Task: estimate the ML-r²SCAN+rVV10 result for AuGaS$_{2}$ [P$\bar{1}$].
Answer: electron mass (along c) 0.35 m_e

Task: estimate the ML-r²SCAN+rVV10 result for Ra$_{3}$Ge$_{2}$Si$_{2}$Se [I4cm].
Answer: electron mass (along c) 0.66 m_e

Task: estimate the ML-r²SCAN+rVV10 result for Cs$_{2}$TcF$_{5}$Cl [I4mm].
Answer: electron mass (along c) 29 m_e

Q: What does ML-r²SCAN give for FrBaY(BO$_{3}$)$_{2}$ [R3m]?
A: The electron mass (along c) is 0.50 m_e.

Q: What does ML-r²SCAN give for CsBiMgSe3 [P21/m]?
A: The electron mass (along c) is 1.31 m_e.

Q: What does ML-r²SCAN give for GaSnAsO$_{6}$ [P1]?
A: The electron mass (along c) is 0.266 m_e.

Task: estimate the ML-r²SCAN result for LuReTeSe$_{5}$O$_{2}$ [P2$_{1}$2$_{1}$2$_{1}$].
Answer: electron mass (along c) 2.66 m_e

Q: What does ML-r²SCAN give for K$_{2}$BrF$_{8}$ [P4$_{2}$/nmc]?
A: The electron mass (along c) is 12.0 m_e.